Properties predicted by machine learning for possibly hypothetical materials.

ML-r²SCAN predicts that the (0001) rhombohedral TaPt<sub>3</sub> surface (No. 166) has a r²SCAN adsorption energy of F of -0.06 eV.
ML-r²SCAN predicts that the (110) surface of Zn10GeS8O4 (C2/m) has a r²SCAN adsorption energy of CO of -0.52 eV.